Machine-learning estimates, not calculations

According to ML-r2SCAN+rVV10, I41md TaAs(001) on P63/mmc PdTe(10-10) has an ideal work of separation of 2.8 J m-2.
At the ML-r2SCAN+rVV10 level, cubic ScSb(100) on tetragonal Zr3Te(110) shows an ideal work of separation of 2.2 J m-2.
At the ML-r2SCAN+rVV10 level, Pnma Sb2Se3(100) on Fm-3m KH(110) shows an ideal work of separation of 0.5 J m-2.
At the ML-r2SCAN+rVV10 level, sinoite-type Si2N2O(110) covered by Sb(0001) (remark: this method failed its lab check) shows an ideal work of separation of 0.6 J m-2.
According to ML-r2SCAN+rVV10, cubic LuPd(110) on hexagonal Zr5Si3(10-10) has an ideal work of separation of 2.9 J m-2.
At the ML-r2SCAN+rVV10 level, I4/mcm Fe2B(211) on P-3m1 CaZn2As2(10-11) (remark: this method failed a lab check: work of separation) shows an ideal work of separation of 1.3 J m-2.
At the ML-r2SCAN+rVV10 level, cubic RbI(100) on rhombohedral LaCuO2(01-12) shows an ideal work of separation of 0.4 J m-2.
At the ML-r2SCAN+rVV10 level, tetragonal VNi3(001) on CsCl-type NdZn(110) shows an ideal work of separation of 3.4 J m-2.
According to ML-r2SCAN+rVV10, L10 NbIr(110) on β-Lu2Si2O7(110) (remark: this method failed a lab check: work of separation) has an ideal work of separation of 1.8 J m-2.
According to ML-r2SCAN+rVV10, cubic RbCaF3(110) on tetragonal CdSnAs2(110) has an ideal work of separation of 0.8 J m-2.
According to ML-r2SCAN+rVV10, cubic Sc3InN(100) on B2 VTc(110) has an ideal work of separation of 3.6 J m-2.
According to ML-r2SCAN+rVV10, orthorhombic Ru2Si(001) on cubic HfW2(100) has an ideal work of separation of 5.4 J m-2.
According to ML-r2SCAN+rVV10, orthorhombic ZrGe2(021) on orthorhombic LaRh(010) has an ideal work of separation of 2 J m-2.
According to ML-r2SCAN+rVV10, cubic FeNi3(100) on C15 PrMg2(110) has an ideal work of separation of 3.4 J m-2.
According to ML-r2SCAN+rVV10, cubic TiN(100) on trigonal Pr2O2S(0001) (remark: this method failed a lab check: work of separation) has an ideal work of separation of 1 J m-2.
At the ML-r2SCAN+rVV10 level, cubic Ge(110) on orthorhombic Sr2PdO3(001) shows an ideal work of separation of 0.6 J m-2.
At the ML-r2SCAN+rVV10 level, P6/mmm YCu5(0001) on F-43m TiPtSn(110) (remark: this method failed a lab check: work of separation) shows an ideal work of separation of 3.1 J m-2.
At the ML-r2SCAN+rVV10 level, hexagonal MoC(10-10) on antifluorite Rh2P(111) shows an ideal work of separation of 3.9 J m-2.
According to ML-r2SCAN+rVV10, cubic ZrOS(110) on perovskite CaSnO3(001) has an ideal work of separation of 1.7 J m-2.
At the ML-r2SCAN+rVV10 level, tetragonal Zr3Te(101) on hexagonal Cr2AlC(10-10) shows an ideal work of separation of 2.3 J m-2.
According to ML-r2SCAN+rVV10, rhombohedral Bi3Se4(0001) on cubic GaN(110) (remark: this method failed a lab check: work of separation) has an ideal work of separation of 0.4 J m-2.
At the ML-r2SCAN+rVV10 level, cubic NiAl(110) on ε-Cu15Si4(110) shows an ideal work of separation of 2.9 J m-2.
At the ML-r2SCAN+rVV10 level, Pm-3m Sc3InN(110) on P4/mmm CoPt(101) shows an ideal work of separation of 2.9 J m-2.
At the ML-r2SCAN+rVV10 level, Pnnm NiSb2(010) on Pbam Ru5Si3(010) shows an ideal work of separation of 3 J m-2.
At the ML-r2SCAN+rVV10 level, Cmcm BaPd(010) on Fm-3m Yb(110) shows an ideal work of separation of 0.9 J m-2.
At the ML-r2SCAN+rVV10 level, D03 Fe3Al(100) on trigonal HfTe2(0001) shows an ideal work of separation of 1.2 J m-2.
According to ML-r2SCAN+rVV10, cubic LuS(100) on cubic FeSi(110) (remark: this method failed a lab check: work of separation) has an ideal work of separation of 2.3 J m-2.
At the ML-r2SCAN+rVV10 level, fcc Al(110) on cubic SnF3(110) (remark: this method failed a lab check: work of separation) shows an ideal work of separation of 1.8 J m-2.
According to ML-r2SCAN+rVV10, I41/amd Mo2N(101) on Im-3m Li(110) has an ideal work of separation of 2.6 J m-2.
At the ML-r2SCAN+rVV10 level, cubic Pd3Sn(110) on anti-ThCr2Si2-type Gd2BiO2(001) shows an ideal work of separation of 3.2 J m-2.
At the ML-r2SCAN+rVV10 level, tetragonal Dy2O2Te(103) on cubic Ge(110) shows an ideal work of separation of 1 J m-2.
At the ML-r2SCAN+rVV10 level, cubic LaRu2(100) on hcp Er(10-10) shows an ideal work of separation of 3.4 J m-2.